Estimated by a model fitted to DFT

crystal, method, remark, result
B2 TbMg(100) on top of cubic Nb₃Pt(100), ML-predicted r2SCAN+rVV10, -, work of separation per unit area 3.4 J/m^2
tetragonal ZnF₂(101) on top of rhombohedral MgCN₂(11-20), ML-predicted r2SCAN+rVV10, -, work of separation per unit area 1 J/m^2
tetragonal TeO₂(110) on top of trigonal ZrSe₂(0001), ML-predicted r2SCAN+rVV10, -, work of separation per unit area 0.3 J/m^2
perovskite KMgH₃(100) on top of cubic Cu₃NbSe₄(100), ML-predicted r2SCAN+rVV10, -, work of separation per unit area 0.7 J/m^2
Fm-3m Au(110) on Amm2 BaTiO3(100), ML-predicted r2SCAN+rVV10, this method failed a lab check: work of separation, work of separation per unit area 1.1 J/m^2
B2 TiRe(110) on top of rhombohedral RbDyO₂(10-14), ML-predicted r2SCAN+rVV10, this method failed a lab check: work of separation, work of separation per unit area 1.4 J/m^2
P4/nmm PaAs2(001) on Pnma Cr3C(011), ML-predicted r2SCAN+rVV10, -, work of separation per unit area 3.1 J/m^2
P6/mmm TiB2(0001) on Pm-3m Sc3InN(111), ML-predicted r2SCAN+rVV10, -, work of separation per unit area 5.5 J/m^2
tetragonal WSi₂(001) on top of fcc Al(110), ML-predicted r2SCAN+rVV10, -, work of separation per unit area 2.6 J/m^2
rhombohedral B₆P(01-12) on top of cubic ZnFe₂O₄(111), ML-predicted r2SCAN+rVV10, -, work of separation per unit area 1.9 J/m^2
Ni(111)/Ti-ended Ti₂AlN(0001) (211 MAX type), ML-predicted r2SCAN+rVV10, "this method has passed no lab check, and failed one on pairs that react", interface separation energy 5.6 J/m^2
P4/mbm Nb3B2(100) on Pm-3m PrHg(110), ML-predicted r2SCAN+rVV10, -, work of separation per unit area 2.6 J/m^2
Ru(0001)/BeO(11−20) (wurtzite type), ML-predicted r2SCAN+rVV10, this method failed a lab check: a work of adhesion's change between two substrates, interface separation energy 1.1 J/m^2
monoclinic NbSb₂(001) on top of orthorhombic TiSi(110), ML-predicted r2SCAN+rVV10, -, work of separation per unit area 2.9 J/m^2
orthorhombic Nb₃B₄(001) on top of tetragonal YPO₄(110), ML-predicted r2SCAN+rVV10, this method failed a lab check: work of separation, work of separation per unit area 1.5 J/m^2
Cmcm ZrGe2(001) on Fd-3m La2Sn2O7(100), ML-predicted r2SCAN+rVV10, this method failed a lab check: work of separation, work of separation per unit area 2.2 J/m^2
P-31c Ti6O(10-10) on I4/mcm Mo5Si3(100), ML-predicted r2SCAN+rVV10, -, work of separation per unit area 5.2 J/m^2
fcc Au(100) on top of orthorhombic IrGe(011), ML-predicted r2SCAN+rVV10, -, work of separation per unit area 2.2 J/m^2
Li(110) on LaInO3(010) (orthorhombic perovskite structure), ML-predicted r2SCAN+rVV10, this method failed a lab check: a work of adhesion's change between two substrates, interface separation energy 3.4 J/m^2
orthorhombic TiSi(001) on top of tetragonal CoPt(100), ML-predicted r2SCAN+rVV10, -, work of separation per unit area 4 J/m^2
hexagonal Pt₂Ge(11-21) on top of AuCu3-type TmIn₃(110), ML-predicted r2SCAN+rVV10, -, work of separation per unit area 2.7 J/m^2
hexagonal PtSn(10-10) on top of orthorhombic SrRuO₃(010), ML-predicted r2SCAN+rVV10, -, work of separation per unit area 1.5 J/m^2
Ta(110)/NbSi₂(0001) (C40 type), ML-predicted r2SCAN+rVV10, "this method has passed no lab check, and failed one on pairs that react", interface separation energy 5 J/m^2
Cmcm ScSi(001) on Pmc21 ScAlN2(100) [wurtzite (11-20)], ML-predicted r2SCAN+rVV10, this method failed a lab check: work of separation, work of separation per unit area 1.7 J/m^2